Values estimated by a neural network for real and hypothetical materials

| Formula | Functional | Remark | Valence-band offset (GaAs$_{0.75}$P$_{0.25}$ minus MgS$_{0.8125}$Se$_{0.1875}$) [eV] |
|---|---|---|---|
| GaAsP (25% P)/MgSSe (18.75% Se) heterostructure on InP(001) | ML-HSE06 with spin–orbit coupling | this method failed a lab check | 2.2 |